Properties predicted by machine learning.

- Ba2HfS4 (001) contacted by Pt (110): ML-r2SCAN+rVV10 with HSE06 band edges (remark: this method failed a lab check) n-type Schottky barrier height -0.31 eV